# ML estimates for possibly hypothetical materials

crystal & symmetry & system & functional & remark & result \\
\hline
Cd3Cu8NiGe4Se8S8 & P-1 & - & ML-r2SCAN & - & mean κ_lat at 300 K with no phonon–isotope scattering (r2SCAN phonon BTE) 2.5 W/m·K \\
amorphous Al60Zr23Si16Hf1 oxide & - & - & ML-r2SCAN & a learned potential made the glass & static dielectric constant 11 \\
rhombohedral P2TeS6 & R3 & point defect N_S, in the growth that favours it most & ML-r2SCAN+rVV10 with HSE06 band edges & further charges may be stable & ΔHf (EF = E_VBM + Eg/2) 2.0 eV \\
monoclinic Ti5AlC3 (010) surface & C2/m & - & ML-r2SCAN & - & H adsorption energy (r2SCAN) -1.1 eV \\
orthorhombic Y3MgPd & Cmcm & - & ML-r2SCAN & - & shear modulus of elasticity 25 GPa \\
amorphous N73B27 (density 2.901 g/cm³) & - & - & ML-r2SCAN+rVV10 & a learned potential made the glass & formation energy E_f -0.2 eV/atom \\
orthorhombic Mg2SiS4 & Pnma & point defect In_Si & ML-r2SCAN with HSE06 band edges & further charges may be stable & transition level ε(0/-1) measured from the VBM 0.8 eV \\
SrIr3Al2 & P6/mmm & - & ML-PBEsol & - & E_f -0.6 eV/atom \\
Al0.375Ga0.625As0.375P0.625/Al0.8125Ga0.1875As0.4375P0.5625 heterostructure, pseudomorphic on GaSb(001) & - & - & ML-HSE06 with spin–orbit coupling & this method failed a lab check & VBO (Al0.375Ga0.625As0.375P0.625 relative to Al0.8125Ga0.1875As0.4375P0.5625) 0.2 eV \\
Fe(100) [Im-3m] contact to MgO(100) [Fm-3m], lattice match 2 & - & - & ML-r2SCAN+rVV10 with HSE06 band edges & this method failed a lab check & n-type SBH 2.5 eV \\
tetragonal SrHoInPt2 & P4/mmm & - & ML-r2SCAN & - & plasma energy 4.2 eV \\
orthorhombic AgMg2GaTe4 (010) surface & Pmn21 & - & ML-r2SCAN & - & ionization potential 5.7 eV \\
amorphous Ga2O3-SnO2-SiO2-In2O3 (molar ratio 80:10.9:7.3:1.8) & - & - & ML-r2SCAN with HSE06's shift & a learned potential made the glass; this method failed a lab check & estimated Tauc-plot optical bandgap 3.2 eV \\
CoAl(110)/NaCl(001) interface & - & - & ML-r2SCAN+rVV10 with HSE06 band edges & - & n-type SBH 3.1 eV \\
amorphous Si0.64Al0.31Ca0.05O0.84N0.64 & - & - & ML-r2SCAN & a learned potential made the glass & static dielectric constant 8 \\
amorphous Y41Se59 & - & - & ML-r2SCAN & a learned potential made the glass & static dielectric constant 19 \\